* InPTeS3 [P1, #1]: ML-HSE06 electronic permittivity 5.99
* Fm-3m Co2FeAl(100)/Cmcm BaPdS2(110): ML-r2SCAN+rVV10 (remark: this method failed a lab check) work of separation 1.95 J/m²
* amorphous Co83B15Hf2: ML-r2SCAN (remark: a learned potential made the glass) formation energy 0.04 eV/atom
* PrTeO4Br [P-1], (010) surface, from the bulk band edges: ML-r2SCAN (remark: 4f levels left out) ionization potential 7.38 eV